ML estimates for real and hypothetical materials:

We ran ML-r2SCAN+rVV10 on hafnium-zinc-tellurium glass (23 at.% Hf, 4 at.% Zn and 73 at.% Te) (remark: a learned potential made the glass) and found that its Young's modulus is 28 GPa.

When silver-tellurium-selenium glass (11 at.% Ag, 25 at.% Te and 64 at.% Se) is calculated with ML-r2SCAN+rVV10 (remark: a learned potential made the glass), the Young's modulus is 20 GPa.

We ran ML-DFT (r2SCAN) on amorphous Fe49Co27Pt16Si8 (remark: a learned potential made the glass; the modulus is about 15% above a fully relaxed glass's) and found that its Young's modulus is 142 GPa.

We ran ML-r2SCAN+rVV10 on amorphous As25Se68S7 (remark: a learned potential made the glass) and found that its Young's modulus is 13 GPa.

We ran ML-r2SCAN+rVV10 on hafnium-arsenic-antimony-tellurium glass (26 at.% Hf, 5 at.% As, 7 at.% Sb and 62 at.% Te) (remark: a learned potential made the glass) and found that its Young's modulus is 30 GPa.

We ran ML-r2SCAN+rVV10 on antimony-tellurium-selenium glass (7 at.% Sb, 3 at.% Te and 90 at.% Se) (remark: a learned potential made the glass) and found that its Young's modulus is 13 GPa.

We ran ML-r2SCAN+rVV10 on indium-germanium-antimony-sulfur glass (20 at.% In, 6 at.% Ge, 51 at.% Sb and 23 at.% S) (remark: a learned potential made the glass) and found that its Young's modulus is 37 GPa.

When W/Ta-doped Nb2O5 glass (7 cation % W and 6 cation % Ta) is calculated with ML-r2SCAN+rVV10 (remark: a learned potential made the glass), the Young's modulus is 59 GPa.

When amorphous Ga51In39Zn10 oxide is calculated with ML-r2SCAN+rVV10 (remark: a learned potential made the glass), the Young's modulus is 110 GPa.

When Al30.6Zr10.8O41N17.6 glass is calculated with ML-r2SCAN+rVV10 (remark: a learned potential made the glass), the Young's modulus is 165 GPa.

When Al23Si9.3Zr4.8O62.8 glass is calculated with ML-r2SCAN+rVV10 (remark: a learned potential made the glass), the Young's modulus is 123 GPa.

We ran ML-r2SCAN+rVV10 on amorphous La52Co48 oxide (remark: a learned potential made the glass) and found that its Young's modulus is 79 GPa.